{"compound": "Ba3Fe2O5", "space_group": "Immm", "method": "ML-HSE06", "electronic permittivity": 4.6}
{"compound": "HgSn₃Se₄", "space_group": "P4̄3m, no. 215", "method": "ML-HSEsol", "electronic permittivity": 11}
{"compound": "Rb₅La₃Ti₃Zn₂CdO₁₆", "space_group": "C2/m, no. 12", "method": "ML-r²SCAN", "electronic permittivity by r2SCAN": 4.0}
{"compound": "AcCrO3", "space_group": "Pm-3m", "method": "ML-r2SCAN+U and HSE06", "electronic permittivity": 4.9}
{"compound": "CaLa₃SnBi₃O₁₂", "space_group": "Cm, no. 8", "method": "ML-r²SCAN", "electronic permittivity by r2SCAN": 5.0}
{"compound": "ScGa3SO5", "space_group": "P-3m1", "method": "ML-r²SCAN", "electronic permittivity": 4.2}
{"compound": "CsMnBiTe₂AuBr₄", "space_group": "Cm, no. 8", "method": "ML-r2SCAN+rVV10 and PBEsol+U", "electronic permittivity": 7.8}
{"compound": "Ta5W3O20", "space_group": "P1", "method": "ML-r2SCAN+U and HSE06", "electronic permittivity": 5.1}